Machine-learning estimates, not calculations

| Crystal | Case | Method | Pair binding energy for a Fermi level at the valence band's top [eV] |
|---|---|---|---|
| zinc-blende SiGe | substitutional B on the Ge sublattice next to Bi at a Si site, an ordered alloy | ML-HSE06 | 0.59 |